All values below are estimates from a machine-learned model of what the named method would give, not calculations or measurements. Some random noise has been added.

For NbB(111) (CrB structure) coated with Zn(0001), with S impurities at 7.3e14 cm⁻² at the boundary (remark: this method has passed no lab check, and failed one on pairs that react), the relaxed work of separation (cost per unit area of detaching the film, with the impurity on the more favourable face) expected from surrogate r²SCAN+rVV10 is 0.87 J m⁻².
Result for an interface holding H at an areal density of 11.2 nm^-2 between Pt(111) and CaF2(111) (fluorite structure) (remark: this method failed a lab check: a work of adhesion's change between two substrates), surrogate r²SCAN+rVV10 level, interfacial work of separation (both surfaces relaxed, impurity retained by the one that binds it more strongly): 0.6 J m⁻².
For the interfacial work of separation (both surfaces relaxed, impurity retained by the one that binds it more strongly) for an interface holding C at a dose of 1.3e15 cm^-2 between Pt(001) and O-terminated PdCoO2(0001) (delafossite structure) (remark: this method has passed no lab check, and failed one on pairs that react), the surrogate r²SCAN+rVV10 value is 1.9 J m⁻².
The surrogate r2SCAN meta-GGA value of the relaxed separation work (lower of the values for leaving the impurity on the film or on the substrate) for the Cu(001)/MgB2(10-11) (aluminium diboride structure) stack with O at a coverage of 0.54 ML between the layers (remark: not checked against measurements) is 0.5 J m⁻².
Note that the surrogate r²SCAN+rVV10 separation energy per unit area (after relaxation, impurity kept on the side that minimizes the energy) for the Pb(001)-on-Ti2N(111) (anti-rutile structure) interface carrying 10.4 atoms/nm² of O (remark: this method has passed no lab check, and failed one on pairs that react) is 0.67 J m⁻².
Surrogate r2SCAN meta-GGA | LiNbO3(11-20) (lithium niobate structure) covered first with 1.3e15 atoms/cm² of H and then with Pb(001) (remark: not checked against measurements) | relaxed work of separation (impurity left on the energetically preferred surface) | 0.04 J m⁻²
The surrogate r²SCAN+rVV10 value of the relaxed interfacial work of separation for In(101) on BaF2(111) (fluorite structure) with 9.1e14 atoms/cm² of F between them (remark: this method failed a lab check: a work of adhesion's change between two substrates) is about 0.9 J m⁻².
For a system consisting of Ir(111) in contact with GeO2(0001) (quartz structure) across an interface containing Cr at an areal density of 4.8 nm^-2 (remark: this method failed a lab check: a work of adhesion's change between two substrates), the surrogate r²SCAN+rVV10 relaxed work of adhesion is 1.1 J m⁻².
At the surrogate r2SCAN meta-GGA level, the relaxed work of adhesion for Ca(111) on B-terminated W2B(001) (CuAl2 structure) with H at 7.3 atoms per nm² where the two meet (remark: not checked against measurements) is about 1.7 J m⁻².
With exchange and correlation described by surrogate r2SCAN meta-GGA, the impurity-modified work of separation for Cr(110) on Pb-terminated PbTiO3(100) (tetragonal perovskite structure) with F at 0.69 monolayer coverage where the two meet (remark: not checked against measurements) is 0.6 J m⁻².
For the relaxed work of separation for the Ag(001)/WO2(111) (tugarinovite structure) junction incorporating 4.6 atoms/nm² of B (remark: this method has passed no lab check, and failed one on pairs that react), the surrogate r²SCAN+rVV10 value is about 1.61 J m⁻².
For the relaxed separation work of the In(101)/TiSi-terminated Ti5Si3(10-11) (Mn5Si3 structure) interface after the addition of Mg at 8.2 atoms per nm² (remark: this method has passed no lab check, and failed one on pairs that react), surrogate r²SCAN+rVV10 yields 1.66 J m⁻².
Based on surrogate r²SCAN+rVV10, the relaxed work of separation (impurity left on the energetically preferred surface) for the Rh(111)/MoN(10-11) (δ-MoN structure) interface after the addition of S at a coverage of 0.70 ML (remark: this method has passed no lab check, and failed one on pairs that react) is estimated at 2.1 J m⁻².
Going by surrogate r2SCAN meta-GGA, the separation energy per unit area (after relaxation, impurity kept on the side that minimizes the energy) for the Al(001)/TiSi2(111) (C54 structure) interface with H at a dose of 3.7e14 cm^-2 (remark: not checked against measurements) should be 1.3 J m⁻².
The surrogate r2SCAN meta-GGA relaxed adhesion energy (work per area to split the interface, minimized over which surface keeps the impurity) for TiN(001) on SiO2(001) (α-cristobalite structure) with O at 10.4 atoms per nm² where the two meet (remark: not checked against measurements) is 1.8 J m⁻².
We report the surrogate r²SCAN+rVV10 relaxed separation work (lower of the values for leaving the impurity on the film or on the substrate) for Pd(001) deposited over B at 2.2 atoms per nm² on TaN-terminated TaN(10-11) (tungsten carbide structure) (remark: this method has passed no lab check, and failed one on pairs that react) as 3.64 J m⁻².
